ML-r2SCAN meta-GGA predicts that GaZn3Rh2Pd2 in Cc has a shear modulus μ of 64 GPa.
ML-r2SCAN+rVV10 predicts that the (001) face of In2Ba2Se5 in Pbca has an ionization potential of 5.1 eV.